At the ML-r2SCAN meta-GGA level, the (202̄3) Ga₃HgN₂ surface in P6₃/mmc shows a surface energy of 0.8 J/m².

According to ML-HSE06 with spin–orbit coupling, the Al₀.₃₁₂₅In₀.₆₈₇₅P/gallium arsenide interface grown on Si₀.₃₇₅Ge₀.₆₂₅(001) (remark: this method failed a lab check) has an electron barrier from the first layer into the second of -0.2 eV.

At the ML-r2SCAN meta-GGA level, amorphous zirconia with a Ru₃Hf overlayer (remark: a learned potential made the glass; this method failed a lab check) shows an effective work function of 4.2 eV.

At the ML-r2SCAN+rVV10 level, Bi(0001) on RuSi(110) (caesium chloride structure) (remark: this method failed a lab check) shows a work of separation of 1.0 J/m².